Estimates, from a fitted model

Similarly, the ML-estimated energy gap of Fe$_{2}$Te$_{3}$O$_{8}$ is 2.42 eV.
It is known that Tb$_{2}$HgO$_{4}$ (Fd$\bar{3}$m) has an ML-estimated unit-cell parameter a of 9.4 Å.
Sample: Al$_{2.56}$Ge$_{0.44}$Sc$_{2}$. Known ML-estimated atomic volume: 18.97 Å³.
At ambient conditions the ML-estimated volume per atom of N6H11SeGe is 9.96 Å³.
Ce$_{3}$In$_{4}$Ge has an ML-estimated thermal expansion coefficient of 15.2 ppm/K.
Meanwhile, the ML-estimated forbidden gap of GaP$_{0.55}$Sb$_{0.45}$ is 1.29 electron volts.
The ML-estimated rigidity of BaFe$_{1.94}$Ni$_{0.06}$As$_{2}$ is usually quoted as 37.1 GPa.
Worth remembering: EuPb2S3 has an ML-estimated linear thermal expansion coefficient of 23 10⁻⁶/K.